A fitted model's guesses for possibly hypothetical materials (not simulated directly):

monoclinic CeLiVO₅ (space group C2/c, No. 15)
functional: ML-r²SCAN
hole mass: 2.96 m_e

monoclinic VHf₂TeO₈ (space group P2₁/m, No. 11)
functional: ML-r²SCAN
hole mass: 14.1 m_e

rhombohedral ordered Cd₀.₅Zn₀.₅MnO₃ (space group R3, No. 146)
functional: ML-r²SCAN+U
hole mass: 3.19 m_e

monoclinic tin selenohypodiphosphate (space group P2₁/c, No. 14)
functional: ML-r²SCAN+rVV10, without spin-orbit coupling, averaged at 300 K, over all directions
mean hole mass: 0.86 mₑ

trigonal Ga₂Ge₂Se₅ (space group P-3m1, No. 164)
functional: ML-r²SCAN+rVV10
hole mass: 0.62 m_e

KCeMnSe3 (space group Cmcm)
functional: ML-r²SCAN+rVV10
hole mass: 29.8 m_e

Sr2SnAsP (space group P21/m)
functional: ML-r²SCAN+rVV10
hole mass: 0.66 m_e

K2Th2Se5 (space group Cmce)
functional: ML-r²SCAN+rVV10
hole mass: 0.85 m_e

triclinic Li₅RhO₈ (space group P-1, No. 2)
functional: ML-r²SCAN+U
hole mass: 5.0 m_e

C8H6BrIN2O3 (space group P-1)
functional: ML-r²SCAN+rVV10
hole mass: 5.4 m_e

rhombohedral cesium bromate (space group R3m, No. 160)
functional: ML-r²SCAN
hole mass: 2.41 m_e

triclinic LaY₂Ag₃Te₃O₃ (space group P1, No. 1)
functional: ML-r²SCAN
hole mass: 0.54 m_e

monoclinic TlOs(AsO₄)₂ (space group C2, No. 5)
functional: ML-r²SCAN
hole mass: 6.1 m_e

triclinic MgGa₂VSe₆ (space group P1, No. 1)
functional: ML-r²SCAN+U
hole mass: 2.72 m_e

cubic Pb₂YSbO₆ (space group Fm-3m, No. 225)
functional: ML-r²SCAN
hole mass: 1.39 m_e

Be4ZnSe5 (space group R3m)
functional: ML-r²SCAN+rVV10
hole mass: 0.66 m_e